Machine-learning estimates, not calculations

Crystal, Method, W_sep [J/m^2]
Cmcm ZrSi2(021) on P4/mbm YB4(100), surrogate r2SCAN+rVV10, 2